Formula & Space group & System & Functional & Remark & Result \\
\hline
La2ZnPtO6 & P21/c & Li on Zn's site & ML-r²SCAN with HSE06 band edges & further charges may be stable & ε(0/−) − E$_{v}$ 0.37 eV \\
melt-quenched amorphous GeO$_{2}$/Al$_{2}$O$_{3}$-doped HfO$_{2}$ (17.9 mol% GeO$_{2}$ and 5.3 mol% Al$_{2}$O$_{3}$) & - & - & ML-r²SCAN with HSE06's shift & a learned potential made the glass; this method failed a lab check & estimated Tauc optical gap 5.37 eV \\
Tl$_{3}$TeO$_{3}$F$_{3}$ & R3m, rhombohedral & - & ML-r2SCAN & without LO-TO splitting & ω$_{max}$(Γ) 742 cm^-1 \\
ordered Ta$_{1.5}$Nb$_{0.5}$Ni & Fd-3m, cubic & - & ML-r2SCAN & - & intrinsic resistivity at 300 K 168 μΩ·cm \\
P42/mnm ZnF2(110) on P42/nmc ZrO2(101) & - & - & ML-r²SCAN+rVV10 with HSE06 band edges & - & VBO (ZnF$_{2}$ relative to ZrO$_{2}$) -1.13 eV \\
monolayer Sb2Te3 on TaN(100) & - & - & ML-r²SCAN+rVV10 with HSE06 band edges & this method failed a lab check & n-type barrier height -0.36 eV \\
Na$_{4}$Li$_{2}$CeUSe$_{8}$ & P2$_{1}$, monoclinic & - & ML-r²SCAN+rVV10 & - & conduction-band effective mass 19.8 mₑ \\
La$_{2}$BiO$_{2}$ (103)/cubic C (100) Schottky contact & - & - & ML-r²SCAN+rVV10 with HSE06 band edges & this method failed a lab check & n-type barrier height 4.26 eV \\